Approximate values from a learned model for materials that may not exist (not simulated directly).

Compound  Space group  Case  Functional  Remark  Result
La2S5SnZn2  C2/m  neutral S vacancy (V_{S}), S-rich limit  ML-r2SCAN  -  formation energy 3.34 eV
melt-quenched amorphous MgO-B2O3 (molar ratio 88.3:11.7)  -  -  ML-r2SCAN  a learned potential made the glass  εs 8.8
CaCu6Nb2PtSe9  Pnma  -  ML-HSE06, on the structure from r²SCAN+rVV10  -  high-frequency dielectric constant (HSE06) 8.1
F5Fr2Mn  P4/mmm  -  ML-r²SCAN+U  -  bulk modulus K 27.7 GPa